Estimated by a model fitted to DFT

- wurtzite GaN, complex of the Y_Ga substitutional defect and the Mn-on-Ga substitution at nearest-neighbour separation: ML-predicted HSE06 association energy for Mn_Ga(+1) + Y_Ga(0) → Mn_Ga–Y_Ga(+1) 0.26 eV
- 4H-SiC, As_C-Cl_C complex: surrogate HSE06 defect-pair binding energy for As_C(+1) + Cl_C(0) → As_C–Cl_C(+1) -0.07 eV
- polar orthorhombic HfO2, V_Hf-Na_i complex: surrogate HSE06 binding energy (positive if they attract) (v_Hf(-1) + Na_i(+1) → v_Hf–Na_i(0)) 1.95 eV